Neither calculated nor measured, every value below is a machine-learned model's estimate of what the named method would find. Some random noise has been added.

For one phosphorus atom in place of a host Si atom at an interface site in the Ni₂Ga₃/Si(001) stack (remark: an idealized interface), we find the ML-r2SCAN meta-GGA interfacial segregation energy (energy at the preferred interface site, taking the semiconductor interior as zero) to be -0.7 eV.
In ML-HSE06 hybrid DFT, the binding energy Eb (positive means attraction) for neutral defects associated with a substitutional Si impurity at the Ca site adjacent to a native F interstitial in cubic calcium difluoride is about 6.9 eV.
The interstitial binding energy (relative to the existing neutral cluster and a distant neutral interstitial, positive if bound) obtained with ML-HSE06 hybrid DFT for one lithium atom in an interstitial position held at a dopant-vacancy complex of composition B2V in diamond-cubic germanium (Fd3̄m, #227) is about 2.1 eV.
The entry for the Cu(001)/VSi-terminated A15-type V₃Si(001) boundary decorated with carbon at a coverage of 0.85 ML (remark: not checked against measurements) records the ML-r2SCAN meta-GGA work of separation as about 1.69 J m⁻².
The predicted relaxed work of separation (cost per unit area of detaching the film, with the impurity on the more favourable face) for a film of Al(001) on TiSi₂(001) (C49 type) with 3.2 atoms/nm² of carbon at the interface (remark: this method has passed no lab check, and failed one on pairs that react), using ML-r2SCAN+rVV10, is 2.2 J m⁻².
For Cd_Si–Ru_i in zinc blende SiGe (alloy with ordered site occupancy), the binding energy (positive if they attract) (between neutral defects) at the ML-HSE06 hybrid DFT level of theory is 1.62 eV.
Using ML-HSE06 hybrid DFT, we find that the binding energy (positive if they attract) (between neutral defects) for a Zn–As defect pair (Zn_Si–As_O) in sinoite (Si₂N₂O) is 2.7 eV.
If ML-r2SCAN meta-GGA is used for zinc at an interstitial site at the interface of Ru (hcp) on Si(110) (remark: an idealized interface), the resulting segregation energy per atom (most stable interface position minus a position inside the semiconductor) is about -1.7 eV.
